Ta-Hf-O-N glass (cation ratio Ta:Hf = 80:20, N/(N+O) = 0.42) by ML-r²SCAN (remark: a learned potential made the glass) -> dielectric constant κ (static) 24.8
AlScTaOx glass (Al:Sc:Ta = 70:21:9) by ML-r²SCAN (remark: a learned potential made the glass) -> dielectric constant κ (static) 11.8
SiTiBMgOx glass (Si:Ti:B:Mg = 62:16:13:9) by ML-r²SCAN (remark: a learned potential made the glass) -> dielectric constant κ (static) 5.51
HfTiTaSnOx glass (Hf:Ti:Ta:Sn = 30:25:23:22) by ML-r²SCAN (remark: a learned potential made the glass) -> dielectric constant κ (static) 19.0
amorphous Al48Zr34Hf18 oxide by ML-r²SCAN (remark: a learned potential made the glass) -> dielectric constant κ (static) 15.7
amorphous Sn33In32Ga20Zn15 oxide by ML-r²SCAN (remark: a learned potential made the glass) -> dielectric constant κ (static) 14.7
AlBLiOx glass (Al:B:Li = 71:18:11) by ML-r²SCAN (remark: a learned potential made the glass) -> dielectric constant κ (static) 7.43
amorphous C48Si30B13N9 at 2.866 g/cm³ by ML-r²SCAN (remark: a learned potential made the glass) -> dielectric constant κ (static) 12.6